At the ML-DFT-r2SCAN level, tetragonal Mn4Ni5 in I4/mmm, no. 139 shows an inverse volume compressibility of 161 GPa.

At the ML-r²SCAN+rVV10 with HSE06 band edges level, N on O's site in SnBP3O3F10 in P1 (in the growth that favours it most) (remark: further charges may be stable) shows an energy of formation for net charge +1 with the electron chemical potential at the VBM of 1.92 eV.

According to ML-r²SCAN+rVV10, Sn(100) on IrO2(110) (rutile structure) has an interface distance d_int of 1.51 Å.

According to ML-DFT-r2SCAN, monoclinic InAu11Sr in C2/m, no. 12 has a ρλ product along the best axis of 14.9 ×10⁻¹⁶ Ω m².

According to ML-DFT-r2SCAN, rhombohedral Sn2Al9Y in R3m, no. 160 has a solar-weighted absorptance of an optically thick sample of 17.8 %.

At the ML-DFT-r2SCAN level, orthorhombic Ga5RhTi6 in Immm, no. 71 shows a density of states at the Fermi level of 0.651 per eV per atom.

According to ML-DFT-r2SCAN, tetragonal Ti3Rh4Ta in I4/mmm, no. 139 (remark: probably metallic, and in good metals electrons carry most of the heat) has a κL,min of 1.01 W/m-K.

At the ML-DFT-r2SCAN level, CoGeTe in Pbca shows a predicted logarithmic volume derivative of the minimum direct bandgap of -0.28 eV.